1. Sr2GeSnO6 (C2/m): ML-HSE06 Δn 0.012
2. NiZn₄O₅ (P3m1, no. 156): ML-r2SCANh, of the electrons alone, at long wavelengths Δn 0.016
3. Ba2ScFeS5 (Pnma): ML-HSE06 Δn 0.090
4. NaZnAsO4 (Pna21): ML-HSE06 Δn 0.023
5. KMgBe2I7 (I-42d): ML-r2SCAN and r2SCAN+rVV10 Δn 0.018
6. Rb₂MoO₂S₂ (C2/c, no. 15): ML-r2SCAN and r2SCAN+rVV10 Δn 0.290
7. CoGaAlO4 (P41): ML-HSE06 Δn 0.005
8. tetragonal LiBO₂: ML-HSE06 Δn 0.013
9. SrSc2(SeO3)4 (P-1): ML-r2SCANh, of the electrons alone, at long wavelengths Δn 0.124
10. Na3InCl6 (P-31c): ML-HSE06 Δn 0.010
11. BaLi₂Cr₂Se₅ (Fd3̄m, no. 227): ML-r2SCAN Δn 0.023
12. NiMnAs₂O₇ (C2, no. 5): ML-HSE06, on the structure from r2SCAN+U, of the electrons alone, at long wavelengths Δn 0.033